Machine-learning estimates, not calculations

crystal & symmetry & case & theory & remark & result \\
\hline
4H-SiC & - & C self-interstitial next to the vanadium interstitial & ML-HSE06 & shallow levels aren't counted & (2+/+) defect level below the bottom of the conduction band 2.41 eV \\
monoclinic ZrO2 & - & single C atom replacing O with the Cu-on-Zr substitution as its nearest neighbour & ML-HSE06 & - & neutral binding energy 6.9 eV \\
wurtzite AlN & P63mc & single Be atom replacing Al next to Ga substituting for N & estimated HSE06 & shallow levels aren't counted & ε(+1/0) referenced to the valence band edge 2.39 eV \\
sapphire (Al2O3) & - & Fe_Al substitution next to a Co_i interstitial & surrogate HSE06 & shallow levels aren't counted & 0/-1 ionization level above the VBM 6.63 eV \\